Learned estimates of DFT results for materials that may not exist (not simulated directly)

ML-r2SCAN meta-GGA predicts that FeGa8LaRu in P4/mmm, #123 has a shear modulus of 50 GPa. ML-r2SCAN meta-GGA gives CHfO4 in C2/m, #12 a shear modulus of 42.7 GPa. ML-r2SCAN meta-GGA predicts that NiPt3Al6 in P-3m1 has a shear modulus of 75 GPa. ML-DFT (PBEsol) predicts that Ga2GeTe7Y10 in P4mm, #99 has a shear modulus of 36.9 GPa.